Estimates, from a fitted model

For each compound: ML-estimated elastic constant C12 [GPa]; ML-estimated formation enthalpy [eV per atom]
Fe0.9Cu0.1, 121 0.03
Tl0.08Al0.72Co6.32W0.88, 163 -0.07
F2, 3.57 -0.22
NbTaV, 142 -0.06
SnCO3, 27.6 -1.5
Ho2AuBr9, 9.3 -1.5
K2TaBr6, 9.8 -1.6
cubic TlCaF3 (Pm-3m, no. 221), 27.6 -3.2
FN, 2.84 -0.45
Ca2Se, 19.9 -1.5
Pt0.75Ir0.25 (Fm-3m), 244 0.06
Mg3B7H27, 13.4 -0.14
Sn2O (Fm-3m), 41.0 -0.78
Ir0.64Ni0.36O2, 193 -0.9
Fe6Sb4O19, 166 -1.7
cubic PO (Fm-3m, no. 225), 11.2 -1.4
Mn0.81Zn0.19O, 109 -2.0
Al0.36Pt3.64, 201 -0.21
hexagonal CdSe0.04S0.96 (P63mc, no. 186), 52 -0.78
rhombohedral Ba3Ni(OH)6Cl2 (R-3m, no. 166), 36.8 -1.9
Ca5Sb4O15, 105 -2.5
Tm0.9975B0.0025, 31.4 -0.08